Within ML-r2SCANh, Ba$_{2}$MgTeO$_{6}$ (space group P1, No. 1) is found to have a static dielectric constant ε$_{0}$ of 14.8.
Within ML-r²SCAN, Cs$_{6}$NpO$_{6}$ (space group R$\bar{3}$, No. 148) is found to have a static dielectric constant ε$_{0}$ of 11.3.
Within ML-r2SCAN+U and HSE06, SrNiF$_{4}$ (space group I4/mcm, No. 140) is found to have a static dielectric constant ε$_{0}$ of 6.52.
Within ML-r2SCAN and r2SCAN+rVV10, Rb2Rh2USe6 (space group C2/m) is found to have a static dielectric constant ε$_{0}$ of 12.1.
γ-sodium hexafluorozirconate(IV) was studied in ML-r²SCAN, where its static dielectric constant ε$_{0}$ equals 7.2.
Within ML-r²SCAN, Ba$_{5}$Ta$_{2}$N$_{7}$ (space group P$\bar{1}$, No. 2) is found to have a static dielectric constant ε$_{0}$ of 17.4.
Lu$_{2}$AuFeO$_{6}$ (space group P2$_{1}$/c, No. 14) was studied in ML-r2SCAN+U, with HSE06's ε∞, where its static dielectric constant ε$_{0}$ equals 19.6.
ZnNiSi$_{2}$O$_{6}$ (space group C2/c, No. 15) was studied in ML-r²SCAN, where its static dielectric constant ε$_{0}$ equals 7.4.